Neural-network predictions for possibly hypothetical materials.

ML-DFT (r2SCAN) gives a neutral S vacancy in Ni2FeS3 in C222_1 (S-rich limit) a ΔEf of 2.74 eV.
ML-HSE06 + SOC predicts that Rb4Na2Cd3Ge3Te6Se6 in P4/mbm has a conduction-band effective mass of 0.55 m₀.
ML-DFT (r2SCAN) gives the Sr6Au2O (010) surface in P2_1/c a DFT-r2SCAN adsorption energy of atomic hydrogen of -0.76 eV.
ML-DFT (r2SCAN) gives the Bi3ZnO (130) surface in Cmcm a work function φ of 3.94 eV.
ML-DFT (r2SCAN) predicts that TiBi4B9SbO24 in I4_1md has a conduction-band effective mass of 2.9 m₀.
ML-DFT (r2SCAN) predicts that the AlGaN2(0001)/MgLa interface has a γ_int of -0.02 J/m^2.
an ML model of the study of a defect (r²SCAN, against HSE06's band edges, with one trapped carrier's self-interaction removed) predicts that Nb at the Ti position in PTO in I4/m (remark: further charges may be stable) has an E_form (mid-gap Fermi level, growth conditions favoring the defect) of 0.20 eV.
ML-DFT (r2SCAN) predicts that In0.41P0.38Ga0.13Ge0.08O1.92 glass (remark: a learned potential made the glass) has an ε(0) of 9.4.
ML-DFT (r2SCAN) gives the (100) surface of Hf2Zr2TiSi4 in P41212 a work function φ of 4.06 eV.
ML-hybrid DFT (HSE06) gives N at the O position in diphosphorus pentoxide in Pnma (remark: further charges may be stable) a charge-state transition level (0/-1) referenced to the VBM of 2.12 eV.
an ML model of the study of adsorption in HSE06+D4 (starting from r²SCAN's structures) gives the NaSnS2 (111) surface in Fd-3m an adsorption energy ΔE_H calculated with HSE06+D4 of -0.31 eV.
ML-DFT (r2SCAN) gives SrRhMg in P2_1/c a modulus of rigidity of 21.2 GPa.
an ML model of the study of a defect (r²SCAN+rVV10, against HSE06's band edges) predicts that interstitial H in Li2InAlTe2Se2 in C2 (remark: further charges may be stable) has an E_form (mid-gap Fermi level, growth conditions favoring the defect) of 1.74 eV.
ML-r²SCAN+rVV10 gives C16H15NO in C2 a formation energy from the elements of -0.06 eV per atom.
ML-r²SCAN+rVV10 predicts that MnAuNbS4 in P2/m has a formation energy from the elements of -0.82 eV per atom.
ML-r²SCAN+rVV10 with HSE06 band edges gives the ThNi2(10-11) (P6/mmm)/SrGa4O7(100) (C2/c) contact (remark: this method failed a lab check) an Ec − EF at the interface of 0.38 eV.